Machine-learning estimates, not calculations

Calculations on As at a site normally held by Si and an interstitial Li atom side by side in silicon with ML-estimated HSE06 (remark: shallow levels aren't counted) yield a ε(+2/0) above the valence band maximum of 0.89 eV. With ML-HSE06, we obtain for an extra Ni atom between lattice sites adjacent to an interstitial Cu atom in monoclinic HfO2 an energy released by the reaction Cu_i(+1) + Ni_i(+1) → Cu_i–Ni_i(+2) of 0.06 eV. With surrogate HSE06, we obtain for a complex of chlorine substituting for carbon and fluorine substituting for silicon in 4H-SiC (remark: shallow levels aren't counted) a +1/0 ionization level above the VBM of 1.53 eV. Calculations on Au_i [+1] in Ge (diamond-cubic) with surrogate r2SCAN yield a kinetic barrier to long-range diffusion of 0.17 eV. Calculations on Zr at an interstitial site in the first coordination shell of one N atom in place of a host O atom in HfZrO4 (Pc) (an ordered alloy) with ML-predicted HSE06 yield a binding energy of the +7 complex of -1.13 eV. Calculations on the +3 state of interstitial Ru in Al2O3 (C2/m) (θ-phase) with ML-predicted r2SCAN yield a migration barrier of 1.39 eV. Calculations on In on Zr's site next to interstitial C in monoclinic ZrO2 (P21/c) with ML-estimated HSE06 yield an equilibrium binding energy at the host's own trapped hole's level of 0.75 eV. With ML-HSE06, we obtain for substitutional Ge on the Si sublattice paired with an extra, interstitial Be atom in α-quartz SiO2 a binding energy for all-neutral constituents of 1.34 eV. With estimated HSE06, we obtain for the nearest-neighbour pair of Se at a site normally held by N and Mo occupying one B site in BN (F-43m) a binding energy with pair and constituents neutral of 2.66 eV. With surrogate HSE06, we obtain for interstitial C next to interstitial F in diamond (C) (remark: shallow levels aren't counted) a thermodynamic 0/-1 level above the valence band of 2.34 eV. Calculations on the Ca_In-F_O complex in bixbyite In2O3 with surrogate HSE06 yield a binding energy of the neutral pair of 2.72 eV. With ML-predicted HSE06, we obtain for the Sr_Cd–V_Cd complex with charge -2 in CdTe (zinc-blende) a hopping barrier for long-range diffusion of 1.47 eV. With surrogate DFT-HSE06, we obtain for a pair made of a vanadium interstitial defect and Sn at the Ga position in α-GaN an E_b (> 0 is attractive) for (Sn(Ga)–vanadium(i))•••• from Sn(Ga)• + vanadium(i)••• of -1.45 eV. Calculations on Mn atom at an interstitial site in the +2 charge state in rutile TiO2 with ML-r2SCAN yield a kinetic barrier to long-range diffusion of 1.03 eV. Calculations on C on O's site next to interstitial Sn in alpha-SnO with surrogate HSE06 yield an association energy for C_O(0) + Sn_i(+2) + h⁺ → C_O–Sn_i(+3) of 1.31 eV. With ML-predicted HSE06, we obtain for As on N's site next to Be on Al's site in 2H-AlN (remark: shallow levels aren't counted) a transition level above valence band (0/-1) of 2.29 eV.